Estimated by a model fitted to DFT

According to ML-estimated HSE06, the nearest-neighbour configuration of the Al_Hf substitutional defect and one Fe atom in an interstitial position in monoclinic HfO2 has a complex binding energy for total charge -1 of 0.66 eV.